| formula | symmetry | method | remark | excess of the least direct gap over the band gap by DD-r2SCANH [eV] |
|---|---|---|---|---|
| CuZn2O3 | Immm | ML-DD-r²SCANH with spin-orbit coupling | - | 0.290 |
| AgScO2 | R-3m | ML-DD-r²SCANH with spin-orbit coupling | - | 0.681 |
| K2AuAs | Cmcm | ML-DD-r²SCANH with spin-orbit coupling | - | 0.093 |
| AgSiBO4 | Pc | ML-DD-r²SCANH | - | 0.238 |
| NaCaScN2 | P21/c | ML-DD-r²SCANH | - | 0.046 |
| CaCd3O4 | P-43m | ML-DD-r²SCANH with spin-orbit coupling | - | 0.004 |
| Fe3GaO6 | Ia-3 | ML-DD-r²SCANH with spin-orbit coupling | - | 0.033 |
| Al6In3GaSe9S4 | Pma2 | ML-DD-r²SCANH with spin-orbit coupling | - | 0.057 |
| Tl3PO4 | P1 | ML-DD-r²SCANH with spin-orbit coupling | - | 0.348 |
| InSbSe | P21/m | ML-DD-r²SCANH with spin-orbit coupling | - | 0.105 |
| Zn2Ga3Cu4Ag3Te12 | P21 | ML-DD-r²SCANH with spin-orbit coupling | - | 0.022 |
| K3TlTiO2F4 | I4mm | ML-DD-r²SCANH with spin-orbit coupling | - | 0.790 |
| Pa9Ta2AsO30 | R3m | ML-DD-r²SCANH with spin-orbit coupling | - | 0.029 |
| RaTiO3 | I4/mcm | ML-DD-r²SCANH with spin-orbit coupling | - | 0.003 |
| InGa(BO3)2 | R32 | ML-DD-r²SCANH with spin-orbit coupling | - | 0.309 |
| Cd4Se3S | Pmm2 | ML-DD-r²SCANH with spin-orbit coupling | - | 0.001 |
| K3SbS4 | R3c | ML-DD-r²SCANH with spin-orbit coupling | - | 0.003 |
| Sm2SiO5 | Imm2 | ML-DD-r²SCANH | 4f levels left out | 0.071 |
| Cd28O5S23 | P-4m2 | ML-DD-r²SCANH with spin-orbit coupling | - | 0.003 |
| Sr2MgSi2O7 | P42/mnm | ML-DD-r²SCANH with spin-orbit coupling | - | 0.103 |
| Ga2O(P2O7) | Imm2 | ML-DD-r²SCANH | - | 0.078 |
| Li2BeSiTe4 | P3 | ML-DD-r²SCANH with spin-orbit coupling | - | 0.240 |
| Cu3TiTe4 | Pmma | ML-DD-r²SCANH with spin-orbit coupling | - | 0.063 |
| Zn4In2Sb2AsI5 | Pmm2 | ML-DD-r²SCANH with spin-orbit coupling | - | 0.003 |
| Cu18Sc17VO36 | P-3m1 | ML-DD-r²SCANH with spin-orbit coupling | - | 0.043 |
| K3Pa2UN6 | C2/m | ML-DD-r²SCANH | - | 0.063 |
| BaNa2GeTe4 | Ama2 | ML-DD-r²SCANH with spin-orbit coupling | - | 0.008 |
| Rb3SbO4 | P63 | ML-DD-r²SCANH with spin-orbit coupling | - | 0.019 |
| Cs2Sr14Si3N30 | Pm | ML-DD-r²SCANH | - | 0.038 |
| In2SnTe4 | I-4 | ML-DD-r²SCANH with spin-orbit coupling | - | 0.380 |
| Ba4Sr2La3Bi3O18 | Cm | ML-DD-r²SCANH with spin-orbit coupling | - | 0.180 |
| NaPaSb2 | R-3m | ML-DD-r²SCANH with spin-orbit coupling | - | 0.117 |